Machine-learning estimates, not calculations

## RbH(110) (Fm-3m)/MgO(100) (Fm-3m) junction
estimated r2SCAN+rVV10 results
work of separation: 0.42 J/m²

## GeSe(100) (Pnma)/CdSe(11-20) (P63mc) junction
estimated r2SCAN+rVV10 results
work of separation: 0.28 J/m²

## NiB(010) (Cmcm)/LaRh(111) (Cmcm) junction
estimated r2SCAN+rVV10 results
work of separation: 2.91 J/m²

## HfC(100) (Fm-3m)/Pt(111) (Fm-3m) junction
estimated r2SCAN+rVV10 results
work of separation: 3.69 J/m²

## ScGe(010) (Cmcm)/TiIr3(110) (Pm-3m) junction
estimated r2SCAN+rVV10 results
work of separation: 4.61 J/m²

## ZrGe2(010) (Cmcm)/Hf2Te(001) (C2/m) junction
estimated r2SCAN+rVV10 results
work of separation: 1.87 J/m²

## HfGeO4(001) (I41/a)/TiS2(0001) (P-3m1) junction
estimated r2SCAN+rVV10 results
work of separation: 0.24 J/m²

## Ru(10-10) (P63/mmc)/Sb2Se3(100) (Pnma) junction
estimated r2SCAN+rVV10 results
remark: this method failed a lab check: work of separation
work of separation: 2.43 J/m²

## NiSi2(111) (Fm-3m)/SiC2N4(110) (Pn-3m) junction
estimated r2SCAN+rVV10 results
remark: this method failed a lab check: work of separation
work of separation: 0.58 J/m²

## Cu2GeSe3(010) (Cc)/Xe(110) (Fm-3m) junction
estimated r2SCAN+rVV10 results
work of separation: 0.17 J/m²

## KO(010) (Cmce)/NaCl(110) (Fm-3m) junction
estimated r2SCAN+rVV10 results
work of separation: 0.37 J/m²

## ZrTe(10-10) (P-6m2)/Cu6Sn5(001) (C2/c) junction
estimated r2SCAN+rVV10 results
work of separation: 0.82 J/m²